Sr3BSbN2 in Pnma, Sn on Sb's site | ML-r2SCAN with HSE06 band edges (remark: further charges may be stable) | (0/−) acceptor level above the valence band 0.69 eV
SrAl4O7 in Pnma, interstitial O, growth conditions giving the lowest defect formation energy | ML-r2SCAN with HSE06 band edges (remark: further charges may be stable) | defect formation energy at mid-gap 1.87 eV
amorphous Zr0.7Si0.3S1.71Sb0.19 on 4H-SiC | ML-r2SCAN with hybrid band edges (remark: a learned potential made the glass; this method failed a lab check) | ΔE_c (Zr0.7Si0.3S1.71Sb0.19 minus 4H-SiC) 0.40 eV
Mg solute in hcp Co at 550 K | ML-r2SCAN meta-GGA | grain boundary segregation free energy -0.47 eV
TiSi2(010) [Cmcm]/AlP(100) interface | ML-r2SCAN+rVV10 (remark: this method failed a lab check) | work per unit area to separate the interface into two free surfaces 2.37 J/m2
Na3InP2 in P21/c, C dopant on a P site, growth conditions giving the lowest defect formation energy | ML-r2SCAN with HSE06 band edges (remark: further charges may be stable) | defect formation energy at mid-gap 3.20 eV
GaN channel with a Ge0.5Sm0.5O1.27N0.32 dielectric | ML-r2SCAN with hybrid band edges (remark: a learned potential made the glass; this method failed a lab check; 4f levels left out) | ΔE_c (Ge0.5Sm0.5O1.27N0.32 minus GaN) 1.19 eV
Ca4SiP4 in P-43n, C dopant on a P site | ML-HSE06 hybrid DFT (remark: further charges may be stable) | (0/−) acceptor level above the valence band 0.65 eV
Cs2LaPuSe4 in P2/m | ML-HSE06 hybrid DFT | estimated VBM–CBM gap 2.15 eV
a-Al-Si-La-Y-O (cation ratio Al:Si:La:Y = 39:31:20:10) | ML-r2SCAN meta-GGA (remark: a learned potential made the glass) | energy of formation per atom -3.28 eV atom⁻¹
Ir(001) on a B2O3(01−11) substrate | ML-r2SCAN+rVV10 with HSE06 band edges | electron Schottky barrier 4.08 eV
YNbO2(TiO3)2 in Cmce, (010) facet, from the bulk band edges | ML-r2SCAN meta-GGA | valence band maximum below the vacuum level 7.54 eV